Output of a DFT surrogate (not calculations):

At the ML-DFT-r2SCAN level, a film of Mo₅Si₃ on GaP (110) shows a γ_int of 1.50 J m⁻². According to ML-r2SCAN+rVV10 with HSE06 band edges, NiSi₂ (110)/single-layer α-In₂Se₃ (tetrahedral In down) (remark: this method failed a lab check) has an n-SBH of 0.57 eV. According to ML-r2SCAN+rVV10 with HSE06 band edges, NaMgF₃ (010) with a Ca₂SnO₄ (101) overlayer has a valence band lineup (film measured from the substrate) of 2.88 eV. At the ML-DFT-r2SCAN level, Sn₃(P₂O₇)₂ (P-1, triclinic) shows an electronic dielectric constant of 3.05. At the ML-DFT-r2SCAN level, the (10-2) surface of InNb3O9 (P21) (from the bulk band edges) shows an ionization potential of 8.02 eV. At the ML-DFT-r2SCAN level, LiZr₂(PO₄)₃ (R-3c, rhombohedral) (temperature: 300) shows a κL (avg., isotopically pure, 300 K, r2SCAN-BTE) of 1.46 W/mK. According to ML-DFT-HSE06, AgLa5Si12O2N20 (P4) has a formation energy of -1.45 eV per atom. At the ML-r2SCAN with HSE06 band edges level, vanadium on the Zn site in BaLa₂ZnS₅ (I4/mcm, tetragonal) (remark: further charges may be stable) shows a charge-state transition level (0/+1) referenced to the VBM of 1.59 eV. According to ML-r2SCAN+rVV10 with HSE06 band edges, monolayer WSi2N4 on TiTe2 (remark: this method failed a lab check) has an n-SBH of 2.00 eV. According to ML-r2SCAN, quasi-harmonic to first order, TaNbAu (P2₁/m, monoclinic) has a r²SCAN orientation-averaged coefficient of linear thermal expansion at 300 K of 8.0 10⁻⁶/K. At the ML-HSE06 + SOC level, the In₀.₉₃₇₅Ga₀.₀₆₂₅As/Zn₀.₅Mg₀.₅S heterojunction, (001) orientation, at the in-plane lattice constant of ZnS₀.₉₃₇₅Se₀.₀₆₂₅ (remark: this method failed a lab check) shows a conduction band lineup (second layer measured from the first layer) of 1.08 eV. At the ML-r2SCAN+U level, Na4Li15Hf2Mo3P6O40 (C2/c) shows a shear modulus μ of 41.0 GPa. At the ML-DFT-PBEsol level, the (001) surface of Fe2TcGe (P42/mmc) shows a surface energy of 2.23 J m⁻². At the ML-DFT-r2SCAN level, As in the Mo matrix (T = 800 K) shows a ΔG_seg at grain boundaries of -1.19 eV. At the ML model of a dielectric-dependent hybrid + SOC level, the KTaO₃/PbSn₀.₂₅Ti₀.₇₅O₃ heterojunction, (001) orientation, at the in-plane lattice constant of SrTiO₃ (remark: this method failed a lab check) shows a conduction band lineup (second layer measured from the first layer) of -0.12 eV. According to ML-r2SCAN with HSE06 band edges, F on the O site in Y₃ScO₆ (Cmc2₁, orthorhombic) (remark: further charges may be stable) has a charge-state transition level (0/+1) referenced to the VBM of 4.66 eV.